ML estimates for known or invented materials:

* orthorhombic Hg3La2GaAs3Se3 [#25]: ML-DFT-HSE06 estimated band gap 0.36 eV
* Sr10La4IrN12O5 [C2/m], (131) surface: ML-DFT-r2SCAN work function 2.18 eV
* triclinic Li4B2As4Se6S5 [#2], neutral Li vacancy, Li-rich regime: ML-DFT-r2SCAN formation energy 3.47 eV
* Fm-3m KBr(100) on Pnna BiNbO4(010): ML-r²SCAN+rVV10 with HSE06 band edges valence offset (film less substrate) -0.28 eV
* monoclinic PbZr3O7 [#11], Nb substitutional on Zr: ML-DFT-HSE06 (remark: further charges may be stable) transition level above valence band (+1/0) 3.19 eV
* Rb3TeF [Pm-3m]: ML-r²SCAN+rVV10 formation energy -1.93 eV per atom
* WIr3 on top of β-Ga2O3(001): ML-r²SCAN with HSE06 band edges (remark: this method failed a lab check) electron barrier 0.87 eV
* CdTe0.25Se0.75/AlSb0.625As0.375 interface, pseudomorphic on InP(001): ML-HSE06 + SOC (remark: this method failed a lab check) electron barrier from the first layer into the second 0.99 eV
* orthorhombic Ba6Zn2GeTe4O18 [#65], Li substitutional on Zn: ML-DD-RSH-CAM (remark: further charges may be stable) transition level above valence band (0/-1) 0.88 eV
* TaNi15Sb4 [P4/mmm], (111) surface: ML-DFT-r2SCAN work function 4.48 eV
* rhombohedral RbHoTe2(0001) slab [#166]: ML-r²SCAN+rVV10 (remark: 4f levels left out) ionization potential 1.67 eV
* tetragonal Sn2IrAu3Al4 [#115]: ML-DFT-r2SCAN plasma frequency 5.38 eV
* orthorhombic C2H7N4NaO2 [#62]: ML-DFT-HSE06 electronic permittivity 2.34
* amorphous Si73P15Ge12 oxide: ML-DFT-r2SCAN (remark: a learned potential made the glass) static dielectric constant 4.15
* a-Ga27Y17.3O34N21.7: ML-DFT-r2SCAN (remark: a learned potential made the glass) formation energy -2.08 eV/atom
* β-Al0.25In0.25Ga1.5O3/β-AlGaO3 interface, pseudomorphic on β-In0.25Ga1.75O3(001): an ML model of a dielectric-dependent hybrid + SOC (remark: this method failed a lab check) electron barrier from the first layer into the second 0.80 eV